crystal  space group  theory  plasma frequency [eV]
Li6Ir2Zn  P-3m1  ML-DFT-r2SCAN  4.59